Machine-learning estimates, not calculations

monoclinic ZrO2, first-neighbour pair formed by a single Fe atom replacing Zr and Mg on the Zr sublattice | estimated HSE06 | stabilization energy of the pair in Fe_Zr(-1) + Mg_Zr(0) → Fe_Zr–Mg_Zr(-1): 0.67 eV
monoclinic HfO2, B atom occupying a Hf site paired with Si at a Hf site | surrogate HSE06 | binding energy (positive if they attract) (B_Hf(0) + Si_Hf(+1) → B_Hf–Si_Hf(+1)): 1.21 eV
α-Al2O3, 1NN complex of one Cu atom in an interstitial position with the Sr_Al substitutional defect | ML-HSE06 | binding energy (attraction positive) for Sr_Al(0) + Cu_i(+2) → Sr_Al–Cu_i(+2): 1.12 eV
4H-SiC [P63mc], substitutional Te on the Si site and the N-on-C substitution side by side | estimated HSE06 | E_B (neutral): 1.37 eV